Surrogate-model predictions

At the surrogate r²SCAN+rVV10 level, In (110)/MoP$_2$ (111) shows a work of separation (WoS) of 1.57 J/m2. At the surrogate r²SCAN+rVV10 level, Fe (100)/LiPb (11$\bar{2}$0) shows a work of separation (WoS) of 2.38 J/m2. According to surrogate r²SCAN+rVV10, TaSi$_2$ (0001)/Ti$_2$GaC (0001) has a work of separation (WoS) of 4.89 J/m2. According to surrogate r²SCAN+rVV10, SrPd$_5$ (0001)/Tm (0001) has a work of separation (WoS) of 4.59 J/m2. According to surrogate r²SCAN+rVV10, HgIn (01$\bar{1}$2)/Mo$_3$Te$_4$ (10$\bar{1}$1) has a work of separation (WoS) of 0.85 J/m2. According to surrogate r²SCAN+rVV10, YGa$_2$ (10$\bar{1}$1)/MgAu (111) has a work of separation (WoS) of 2.06 J/m2. According to surrogate r²SCAN+rVV10, VNi$_3$ (001)/monoclinic HfZrO$_4$ (001) [ferroelectric hafnia (100)] (remark: this method failed a lab check: work of separation) has a work of separation (WoS) of 3.07 J/m2. At the surrogate r²SCAN+rVV10 level, Al$_5$C$_3$N (0001)/CaCd$_2$As$_2$ (0001) shows a work of separation (WoS) of 0.59 J/m2.